Neural-network predictions.

We ran ML-HSE06 on Mg$_3$Mn$_3$S$_7$ (space group Cmcm, no. 63) and found that its estimated band-gap energy is 0.0 eV.

When TiS$_3$ monolayer/ZrN(100) is calculated with ML-r2SCAN+rVV10 with HSE06 band edges (remark: this method failed a lab check), the n-type barrier height is 0.1 eV.

We ran ML-r2SCAN+rVV10 on the Cu_Hg + Hg_Cu antisite pair in Cu$_2$HgSSe$_3$Sn (space group Cm, no. 8) (charge: 0) and found that its total energy change on exchanging the positions of two nearby atoms is 0.2 eV.

When Fe$_{53}$Hf$_{15}$B$_{20}$P$_{12}$ glass (at.%) is calculated with ML-r2SCAN (remark: a learned potential made the glass; the modulus is about 15% above a fully relaxed glass's), the Young's modulus is 162 GPa.